Surrogate-model predictions

Pm-3m TiRu(100) on P63/mmc InGaO3(0001)
functional: estimated r2SCAN+rVV10
remark: this method failed a lab check: work of separation
interfacial work of separation: 3.22 J m-2

V3Sn(100) (Pm-3n) covered by Ag(110) (Fm-3m)
functional: estimated r2SCAN+rVV10
interfacial work of separation: 2.54 J m-2

LaOCl(001) (P4/nmm) covered by NiSb(10-10) (P6_3/mmc)
functional: estimated r2SCAN+rVV10
remark: this method failed a lab check: work of separation
interfacial work of separation: 0.25 J m-2

Fm-3m HgPo(110) on P21/m TaSe3(10-1)
functional: estimated r2SCAN+rVV10
interfacial work of separation: 0.34 J m-2

Li2Te(111) (Fm-3m) covered by TiH2(101) (I4/mmm)
functional: estimated r2SCAN+rVV10
remark: this method failed a lab check: work of separation
interfacial work of separation: 0.45 J m-2

NiGe(001) (Pnma) covered by YNi2(100) (Fd-3m)
functional: estimated r2SCAN+rVV10
interfacial work of separation: 3.19 J m-2

P63/mmc Sr(10-10) on Fddd TiSi2(010)
functional: estimated r2SCAN+rVV10
interfacial work of separation: 1.87 J m-2

CuPN2(110) (I-42d) covered by Mo(100) (Im-3m)
functional: estimated r2SCAN+rVV10
remark: this method failed a lab check: work of separation
interfacial work of separation: 3.9 J m-2

CaNb2O4(100) (Pbcm) covered by Ge(110) (Fd-3m)
functional: estimated r2SCAN+rVV10
interfacial work of separation: 1.34 J m-2

Rh(100) (Fm-3m) covered by Ba3SnO(100) (Pm-3m)
functional: estimated r2SCAN+rVV10
interfacial work of separation: 2.75 J m-2

La2Pd2O5(100) (P4_2/m) covered by HfSi(001) (Pnma)
functional: estimated r2SCAN+rVV10
remark: this method failed a lab check: work of separation
interfacial work of separation: 1.99 J m-2

TiTc(110) (Pm-3m) covered by Pd5B2(100) (C2/c)
functional: estimated r2SCAN+rVV10
interfacial work of separation: 4.13 J m-2

Ag2BaS2(0001) (P-3m1) covered by PtSe2(0001) (P-3m1)
functional: estimated r2SCAN+rVV10
remark: this method failed a lab check: work of separation
interfacial work of separation: 0.56 J m-2

Nb3B4(001) (Immm) covered by NbB2(11-20) (P6/mmm)
functional: estimated r2SCAN+rVV10
interfacial work of separation: 4.68 J m-2

TiAl3(101) (I4/mmm) covered by WC(11-20) (P-6m2)
functional: estimated r2SCAN+rVV10
interfacial work of separation: 4.15 J m-2

P-62m CaAgP(10-10) on P-3m1 MgCl2(0001)
functional: estimated r2SCAN+rVV10
interfacial work of separation: 0.33 J m-2

Ge2ON2(110) (Cmc2_1) covered by LaMg(110) (Pm-3m)
functional: estimated r2SCAN+rVV10
remark: this method failed a lab check: work of separation
interfacial work of separation: 3.18 J m-2

LaRh(010) (Cmcm) covered by NbB(001) (Cmcm)
functional: estimated r2SCAN+rVV10
interfacial work of separation: 2.58 J m-2

ZrTe3(001) (P2_1/m) covered by Zr(10-11) (P6_3/mmc)
functional: estimated r2SCAN+rVV10
interfacial work of separation: 2.18 J m-2

I-42m Ag2ZnSnS4(001) on Fm-3m BaO(100)
functional: estimated r2SCAN+rVV10
interfacial work of separation: 0.84 J m-2

RbIO3(11-20) (R3m) covered by ZrO2(110) (Fm-3m)
functional: estimated r2SCAN+rVV10
interfacial work of separation: 1.27 J m-2

TaN(10-10) (P-62m) covered by Ta(100) (Im-3m)
functional: estimated r2SCAN+rVV10
interfacial work of separation: 4.48 J m-2

KAuO2(001) (Pmmm) covered by Ag2O3(010) (Fdd2)
functional: estimated r2SCAN+rVV10
interfacial work of separation: 0.84 J m-2

CuAl(001) (C2/m) covered by YPd3(111) (Pm-3m)
functional: estimated r2SCAN+rVV10
interfacial work of separation: 3.08 J m-2

AlInN2(010) (Pmc2_1) [wurtzite (10-10)] covered by BiGaO3(100) (Pcca)
functional: estimated r2SCAN+rVV10
interfacial work of separation: 2.06 J m-2

La4Ti3O12(10-14) (R-3) covered by Ir3Si4(100) (Pnma)
functional: estimated r2SCAN+rVV10
remark: this method failed a lab check: work of separation
interfacial work of separation: 1.9 J m-2

P4/nmm PbClF(001) on P42/mnm TiO2(100)
functional: estimated r2SCAN+rVV10
interfacial work of separation: 0.25 J m-2

Th(100) (Fm-3m) covered by Cd(10-11) (P6_3/mmc)
functional: estimated r2SCAN+rVV10
interfacial work of separation: 2.06 J m-2

C49-type TiSi2(001) with a Cu(111) overlayer
functional: estimated r2SCAN+rVV10
remark: this method has passed no lab check, and failed one on pairs that react
interfacial work of separation: 2.96 J m-2

I4/mcm Pt3Ge(112) on Pnma YF3(010)
functional: estimated r2SCAN+rVV10
remark: this method failed a lab check: work of separation
interfacial work of separation: 0.38 J m-2

Cu3Sn(100) (Pmmn) covered by Ta5Si3(110) (I4/mcm)
functional: estimated r2SCAN+rVV10
interfacial work of separation: 3.42 J m-2

CuGaSe2(101) (I-42d) covered by PtCoO2(01-12) (R-3m)
functional: estimated r2SCAN+rVV10
remark: this method failed a lab check: work of separation
interfacial work of separation: 1.22 J m-2